A fitted model's guesses for possibly hypothetical materials (not simulated directly):

ML-r2SCAN+U predicts that MnNi₄O₆ (C2/m) (remark: without LO-TO splitting) has a highest zone-center phonon frequency of 616 cm-1. ML-r2SCAN+U predicts that Tutton salt Rb₂Mn(SO₄)₂·6H₂O (remark: without LO-TO splitting) has a highest zone-center phonon frequency of 3610 cm-1. ML-r2SCAN+rVV10 predicts that V₄O₅F₇ (P1) (remark: without LO-TO splitting) has a highest zone-center phonon frequency of 958 cm-1. ML-DFT (r2SCAN) predicts that TaCaPO₆ (P-31c) (remark: without LO-TO splitting) has a highest zone-center phonon frequency of 896 cm-1. ML-DFT (r2SCAN) predicts that AgCa₂F₆ (P-1) (remark: without LO-TO splitting) has a highest zone-center phonon frequency of 438 cm-1. ML-DFT (r2SCAN) predicts that CuMg₂ (Fddd) (remark: without LO-TO splitting) has a highest zone-center phonon frequency of 295 cm-1. ML-r2SCAN+rVV10 gives Ti₂Te₃Br₃ (P2₁/m) (remark: without LO-TO splitting) a highest zone-center phonon frequency of 299 cm-1. ML-DFT (r2SCAN) predicts that InTl₂Al₄N₇ (Cc) (remark: without LO-TO splitting) has a highest zone-center phonon frequency of 752 cm-1.